Wherever a method is named below, the value is a machine-learned estimate of what it would give, not a calculation or measurement. Some random noise has been added.

For reference, the surrogate r2SCAN minimum segregation energy (interface minus semiconductor interior, at the most favourable site) for the Ge_Si substitutional defect at the interface of Si(110) with an overlayer of Nb (remark: an idealized interface) is 0.04 eV.
Method: surrogate r2SCAN; property: interface segregation energy (referenced to the dopant inside the semiconductor, negative if the best interface site attracts it); structure: the C-on-Si substitution at the Si(001) face beneath a layer of Zr5Ge3 (remark: an idealized interface); value: -0.99 eV.
Property: segregation energy per dopant atom; system: substitutional Ge on the Si site at the boundary between Si(001) and a film of ScZn (relaxed from COD 1527719) (remark: an idealized interface); surrogate r2SCAN value: 0.0 eV.
The surrogate r2SCAN functional places the solute segregation energy (energy with the dopant at its preferred interface site less that with it in the semiconductor) for a single Cu interstitial at the buried interface of Pt-covered Si(110) (remark: an idealized interface) at -1.70 eV.
In the surrogate r2SCAN description of a substitutional B atom where W meets Si(001) (remark: an idealized interface), the segregation energy per dopant atom is about -0.5 eV.
Entry for an interstitial Li atom where VN meets Si(110) (remark: an idealized interface): surrogate r2SCAN interface segregation energy = about -0.7 eV.
When the Ni_i defect in the interfacial region of Mo3Ga/Si(110) (remark: an idealized interface) is treated with surrogate r2SCAN, the dopant segregation energy is -2.0 eV.
The surrogate r2SCAN data give the energy of segregation (dopant at the optimal interface site minus dopant in the semiconductor) for a single Au interstitial where WB (relaxed from COD 9008954) meets Si(110) (remark: an idealized interface) as -2.7 eV.
Based on surrogate r2SCAN, the segregation energy (best interface site versus semiconductor bulk, negative values favour pile-up) for an interstitial Cu atom at the boundary between SiGe(001) and a film of amorphous SrO (remark: an idealized interface; a learned potential made the glass) is estimated at -0.6 eV.
Note on the C-on-Si substitution in the interfacial region of Ni/Si(001) (remark: an idealized interface): interfacial segregation energy with surrogate r2SCAN is -1.0 eV.
For the CaAl2/Si(111) heterointerface hosting Sc at an interstitial site (remark: an idealized interface), the surrogate r2SCAN best-site segregation energy (interface minus semiconductor interior) is -0.3 eV.
